trigonal ThHf2Lu6Sr3O18 [P-31m]
functional: ML-DFT-r2SCAN
heat of formation: -3.68 eV atom⁻¹

monoclinic Ra2PtSn2O6 [C2/m]
functional: ML-r2SCAN+U
heat of formation: -1.97 eV atom⁻¹

monoclinic AuBiInRb3K2 [P2_1/c]
functional: ML-r2SCAN+rVV10
heat of formation: -0.37 eV atom⁻¹

orthorhombic Ag5Al5Ca4Sr6S20 [Ama2]
functional: ML-r2SCANh
heat of formation: -1.71 eV atom⁻¹

monoclinic Mo3LiO8 [P2_1/c]
functional: ML-DFT-r2SCAN
heat of formation: -2.11 eV atom⁻¹

tetragonal LaBaS2F [P4/nmm]
functional: ML-r2SCAN+rVV10
heat of formation: -2.96 eV atom⁻¹

hexagonal Ni2Ir3Ge3C [P6_3/mcm]
functional: ML-DFT-r2SCAN
heat of formation: -0.06 eV atom⁻¹

trigonal Cu2LuHo3C2 [P-3m1]
functional: ML-DFT-r2SCAN
heat of formation: -0.33 eV atom⁻¹

Tl2AgCaCl6 [I4/mmm]
functional: ML-r2SCAN+U+rVV10
heat of formation: -1.47 eV atom⁻¹

rhombohedral NbSe (niobium monoselenide) [R-3m]
functional: ML-DFT-r2SCAN
heat of formation: -0.74 eV atom⁻¹

YHfSi2Au [I-4]
functional: ML-DFT-PBEsol
heat of formation: -0.72 eV atom⁻¹

orthorhombic CdHg2TeS2 [Cmc2_1]
functional: ML-r2SCAN+rVV10
heat of formation: -0.33 eV atom⁻¹